According to ML-HSE06, YSbO$_3$ (R3m) has a predicted band gap of 4.72 eV. At the ML-DD-r²SCANH with spin-orbit coupling level, Na7NbO6 (P1) shows a predicted band gap of 5.79 eV. According to ML-HSE06, Ca$_2$CdCl$_6$ (C2/m) has a predicted band gap of 5.55 eV. According to ML-HSE06, CsLiAl$_2$Te$_2$S$_2$ (C2/m) has a predicted band gap of 3.23 eV. According to ML-HSE06, Ta$_4$O$_9$(O$_2$) (P1) has a predicted band gap of 3.78 eV. According to ML-HSE06, BaPb2F6 (P-62m) has a predicted band gap of 5.72 eV. According to ML-HSE06, K$_2$CaCdSb$_2$ (P$\bar{4}$m2) has a predicted band gap of 1.36 eV. At the ML-HSE06 level, Lu$_4$ZrSi$_2$O$_{12}$ (C2/m) shows a predicted band gap of 5.83 eV. According to ML-HSE06, ZnBeTe$_2$ (Pmc2$_1$) has a predicted band gap of 2.52 eV. According to ML-HSE06, Ba5GeN2 (Pm) has a predicted band gap of 0.25 eV. According to ML-G0W0 with spin-orbit coupling, C$_{12}$H$_{16}$CaK$_2$N$_{12}$O$_{16}$ (C2/m) has a predicted band gap of 8.09 eV. At the ML-DD-r²SCANH with spin-orbit coupling level, Zn$_3$BeTe$_4$ (P$\bar{4}$3m) shows a predicted band gap of 2.79 eV. According to ML-HSE06, ZnF$_2$ (Cmce) has a predicted band gap of 6.13 eV. According to ML-HSE06, YZrBr$_8$ (C2) has a predicted band gap of 2.43 eV. According to ML-HSE06, KTlV$_2$Cu$_2$S$_7$ (Pnma) has a predicted band gap of 1.82 eV. According to ML-HSE06, Ba$_3$Ca$_3$Sn$_2$Sb$_2$ (C2/c) has a predicted band gap of 0.92 eV.